Estimated by a model fitted to DFT

diamond cubic Si, interstitial carbon atom neighboring a phosphorus substitutional (Cᵢ–P_Si); ML-estimated hybrid DFT (HSE06); binding energy of the complex (positive means attraction) for (P_Si-Cᵢ)⁻¹ from P_Si⁺¹ + Cᵢ⁻¹ + e⁻: 1.11 eV
Ge-I, tellurium substitutional neighboring an arsenic substitutional (TeGe–AsGe); estimated hybrid DFT (HSE06); binding energy of the complex (positive means attraction) for (As_Ge-Te_Ge)⁺¹ from As_Ge⁺¹ + Te_Ge⁺² + 2 e⁻: 0.29 eV
monoclinic HfO₂ (space group #14), oxygen self-interstitial neighboring magnesium incorporated on the hafnium sublattice (Oᵢ–Mg_Hf); ML-predicted hybrid DFT (HSE06); binding energy of the complex (positive means attraction) for (Mg_Hf-Oᵢ)⁻² from Mg_Hf⁻² + Oᵢ⁰: 0.6 eV
zinc-blende AsB (space group #216), interstitial oxygen diffusion, doubly negative; estimated DFT (r2SCAN); migration barrier: 2.28 eV
GaP (space group F-43m), N migration by the interstitial mechanism, zinc-blende, charge -1; surrogate hybrid DFT (HSE06); migration barrier: 1.58 eV
beta-Ga₂O₃, interstitial chromium atom neighboring zirconium incorporated on the gallium sublattice (Crᵢ–Zr_Ga); ML-hybrid DFT (HSE06) (remark: shallow levels aren't counted); transition level ε(+2/+1) measured from the VBM: 3.28 eV
tetragonal O₃SrTi, interstitial hydrogen atom neighboring zinc incorporated on the titanium sublattice (Hᵢ–Zn_Ti); ML-predicted hybrid DFT (HSE06); binding energy of the complex (positive means attraction) for (Zn_Ti-Hᵢ)⁺¹ from Zn_Ti⁰ + Hᵢ⁺¹: 0.26 eV
bixbyite O₃Y₂ (space group #206), diffusion of yttrium-site niobium via yttrium vacancies, singly negative; estimated DFT (r2SCAN); migration barrier: 3.27 eV
rutile SnO2 (space group P42/mnm), Cd on Sn's site next to Si on Sn's site; ML-hybrid DFT (HSE06) (remark: shallow levels aren't counted); transition level ε(+2/+1) measured from the VBM: 0.02 eV
monoclinic O₂Zr (space group #14), silicon incorporated on the zirconium sublattice neighboring beryllium incorporated on the zirconium sublattice (SiZr–BeZr); ML-predicted hybrid DFT (HSE06); binding energy of the complex (positive means attraction) for (Be_Zr-Si_Zr)⁰ from Be_Zr⁰ + Si_Zr⁰: 1.12 eV
TeZn (space group #216), sulfur incorporated on the tellurium sublattice neighboring sodium incorporated on the zinc sublattice (STe–NaZn); estimated hybrid DFT (HSE06); binding energy of the complex (positive means attraction) for Fermi energy at the conduction band edge: 0.49 eV
CaF₂ (space group #225), oxygen incorporated on the fluorine sublattice neighboring boron incorporated on the calcium sublattice (OF–BCa); surrogate hybrid DFT (HSE06) (remark: shallow levels aren't counted); transition level ε(+1/0) measured down from the CBM: 6.24 eV
wurtzite OZn (space group #186), interstitial nitrogen atom neighboring gallium incorporated on the oxygen sublattice (Nᵢ–Ga_O); surrogate hybrid DFT (HSE06); binding energy of the complex (positive means attraction) for (Ga_O-Nᵢ)⁺³ from Ga_O⁺³ + Nᵢ⁰: 1.77 eV
ZB AsGa, titanium incorporated on the gallium sublattice neighboring carbon incorporated on the arsenic sublattice (TiGa–CAs); ML-hybrid DFT (HSE06) (remark: shallow levels aren't counted); transition level ε(0/−1) measured from the VBM: 0.98 eV
cubic diamond (C), interstitial nitrogen atom neighboring a zinc substitutional (Nᵢ–Zn_C); ML-hybrid DFT (HSE06); binding energy of the complex (positive means attraction) for neutral pair from neutral constituents: 3.55 eV
HfO₄Zr (space group #7), interstitial nitrogen atom neighboring yttrium incorporated on the hafnium sublattice (Nᵢ–Y_Hf), ordered alloy; estimated hybrid DFT (HSE06) (remark: shallow levels aren't counted); transition level ε(+3/+2) measured from the VBM: 0.65 eV
hafnon (HfO₄Si), scandium incorporated on the hafnium sublattice neighboring phosphorus incorporated on the silicon sublattice (ScHf–PSi); surrogate hybrid DFT (HSE06) (remark: shallow levels aren't counted); transition level ε(0/−2) measured from the VBM: 5.98 eV
h-BN (space group P63/mmc), Sc on B's site next to Si on B's site; estimated hybrid DFT (HSE06) (remark: shallow levels aren't counted); transition level ε(+1/0) measured from the VBM: 3.26 eV
alpha-Al₂O₃, interstitial potassium atom neighboring lithium incorporated on the aluminum sublattice (Kᵢ–Li_Al); ML-estimated hybrid DFT (HSE06) (remark: shallow levels aren't counted); transition level ε(+1/0) measured from the VBM: 0.99 eV
β-CSi, interstitial nickel atom neighboring boron incorporated on the carbon sublattice (Niᵢ–B_C); ML-hybrid DFT (HSE06); binding energy of the complex (positive means attraction) for (B_C-Niᵢ)⁰ from B_C⁻¹ + Niᵢ⁺¹: 1.26 eV
zircon (O₄SiZr), interstitial hydrogen atom neighboring iodine incorporated on the oxygen sublattice (Hᵢ–I_O); estimated hybrid DFT (HSE06); binding energy of the complex (positive means attraction) for neutral pair from neutral constituents: 3.16 eV
rock-salt MgO (space group #225), diffusion of oxygen-site tellurium via oxygen vacancies, doubly positive; ML-DFT (r2SCAN); migration barrier: 3.43 eV
hexagonal La₂O₃, interstitial manganese atom neighboring an interstitial hydrogen atom (Mnᵢ–Hᵢ); estimated hybrid DFT (HSE06) (remark: shallow levels aren't counted); transition level ε(0/−1) measured from the VBM: 3.84 eV
anatase O₂Ti (space group #141), diffusion of titanium-site calcium via titanium vacancies, net charge -6; ML-predicted hybrid DFT (HSE06); migration barrier: 2.14 eV
rutile GeO₂, strontium incorporated on the germanium sublattice neighboring magnesium incorporated on the germanium sublattice (SrGe–MgGe); surrogate hybrid DFT (HSE06); binding energy of the complex (positive means attraction) for (Mg_Ge-Sr_Ge)⁻⁴ from Mg_Ge⁻² + Sr_Ge⁻²: -1.48 eV
α-GaN, zinc incorporated on the gallium sublattice neighboring lanthanum incorporated on the gallium sublattice (ZnGa–LaGa); ML-hybrid DFT (HSE06) (remark: shallow levels aren't counted); transition level ε(0/−1) measured from the VBM: 0.8 eV
wurtzite AlN (space group #186), interstitial arsenic diffusion, triply positive; ML-estimated DFT (r2SCAN); migration barrier: 1.7 eV
GaInO₄Zn (space group #10), strontium incorporated on the indium sublattice neighboring niobium incorporated on the zinc sublattice (SrIn–NbZn), ordered alloy; ML-hybrid DFT (HSE06); binding energy of the complex (positive means attraction) for neutral pair from neutral constituents: 2.9 eV
bixbyite In₂O₃ (space group #206), selenium incorporated on the oxygen sublattice neighboring beryllium incorporated on the indium sublattice (SeO–BeIn); surrogate hybrid DFT (HSE06) (remark: shallow levels aren't counted); transition level ε(+1/−1) measured from the VBM: 1.98 eV
low quartz (O₂Si), interstitial copper atom neighboring a silicon vacancy defect (Cuᵢ–Vac_Si); surrogate hybrid DFT (HSE06) (remark: shallow levels aren't counted); transition level ε(−1/−2) measured from the VBM: 5.02 eV
tetragonal OSn, silicon incorporated on the tin sublattice neighboring aluminum incorporated on the tin sublattice (SiSn–AlSn); ML-hybrid DFT (HSE06); binding energy of the complex (positive means attraction) for Fermi energy at mid-gap: 0.11 eV
2H-MoS₂, silicon incorporated on the molybdenum sublattice neighboring phosphorus incorporated on the sulfur sublattice (SiMo–PS); ML-hybrid DFT (HSE06); binding energy of the complex (positive means attraction) for neutral pair from neutral constituents: 0.63 eV